Estimates, from a fitted model

For each compound: ML-estimated linear thermal expansion coefficient [ppm/K]; ML-estimated melting temperature T_m [K]; ML-estimated average atomic volume [Å³/atom]; ML-estimated shear modulus μ [GPa]
Ce1 Na1, 26.5, 753, 39, 7.4
Ge3 Mn3 O12 Sb2, 7.4, 1283, 13.5, 34.9
Li0.51Mg0.49, 38.1, 652, 21, 10.6
Br3 C5 Cl6, 35.7, 309, 23, 4.58
Ba2LaNb0.9V0.1O6, 8.0, 2323, 16.0, 44.0
Hf₀.₉₇Zr₀.₀₃C₀.₉₉, 7.2, 4062, 12.8, 192
Mn₀.₉Co₀.₁O, 12.0, 1848, 11.1, 55
Mo₀.₇V₀.₃, 6.3, 2427, 15.0, 100
Mo1 Ni2, 9.3, 1738, 12.2, 100
Cs1 Ga1 O6 Si2, 10.7, 1497, 15.7, 32.2
Ca0.1Au0.9, 15.8, 1343, 17.9, 28.2
O23 P4 Pb8 Sr2 W1, 13.8, 1347, 15.2, 27.4
Mn₀.₉₄Pd₀.₀₆I₂O₆, 21.1, 780, 15.0, 18.5
Zr2CO, 8.5, 2960, 12.6, 124
Ta₀.₉₄W₀.₀₆C, 6.8, 3873, 11.0, 219
Gd2 O5 W1, 8.3, 2252, 13.6, 68
CeZr5In5Sn3S2, 12.2, 1661, 22, 48.7
Ca₀.₉Tb₀.₁, 21.8, 976, 43, 8.7
RbTaMoO6, 9.5, 1497, 15.8, 41.3
Fe₀.₉₉₃₄Ti₀.₀₀₁₈Mn₀.₀₀₂₈S₀.₉₀₁₈Se₀.₁₀₀₂, 16.4, 1381, 16.2, 33.0
Na₀.₉₈Fe₀.₅₆Co₀.₄₄O₂, 9.3, 1514, 10.4, 72
Ni3N2, 12.2, 1402, 9.2, 82
Nd₃Ga₄.₇₅In₀.₂₅O₁₂, 7.7, 1968, 12.5, 72
Ho8SO15, 9.5, 2282, 13.4, 66